## amorphous Y0.51Si0.49O0.87N0.58
ML-hybrid DFT (HSE06) results
remark: a learned potential made the glass
estimated electronic band gap taking tail states into account: 4.2 eV

## amorphous Si56Mg39Al5 oxide
ML-hybrid DFT (HSE06) results
remark: a learned potential made the glass
estimated electronic band gap taking tail states into account: 5.5 eV

## amorphous Ta2O5-Sc2O3-SiO2 (30.5 mol% Ta2O5 and 25.8 mol% Sc2O3, balance SiO2)
ML-hybrid DFT (HSE06) results
remark: a learned potential made the glass
estimated electronic band gap taking tail states into account: 5.1 eV

## amorphous Se28Si15S51Te6
ML-r2SCAN+D3 results
remark: a learned potential made the glass
estimated energy gap excluding band tails: 1.9 eV

## amorphous La0.61Mg0.33Sr0.06O0.98N0.22
ML-DFT (r2SCAN) results
remark: a learned potential made the glass
estimated electronic band gap taking tail states into account: 2.4 eV

## amorphous Si61Sc22Mg11Al6 oxynitride with 37% N
ML-hybrid DFT (HSE06) results
remark: a learned potential made the glass
estimated electronic band gap taking tail states into account: 4.2 eV

## amorphous Si90Ca7Mg3 oxide
ML-DFT (r2SCAN) results
remark: a learned potential made the glass
estimated electronic band gap taking tail states into account: 4.7 eV

## amorphous Si59Ga15S26
ML-hybrid DFT (HSE06) results
remark: a learned potential made the glass
estimated energy gap excluding band tails: 2.1 eV

## amorphous S42Sb24Te21Si13
ML-hybrid DFT (HSE06) results
remark: a learned potential made the glass
estimated energy gap excluding band tails: 2.1 eV

## amorphous Sb37Se36S27
ML-hybrid DFT (HSE06) results
remark: a learned potential made the glass
estimated energy gap excluding band tails: 1.8 eV

## amorphous Ge86Al14 oxynitride with 26% N
ML-hybrid DFT (HSE06) results
remark: a learned potential made the glass
estimated electronic band gap taking tail states into account: 3.6 eV

## amorphous Ge18Sb10Ga7Se65
ML-hybrid DFT (HSE06) results
remark: a learned potential made the glass
estimated energy gap excluding band tails: 2.2 eV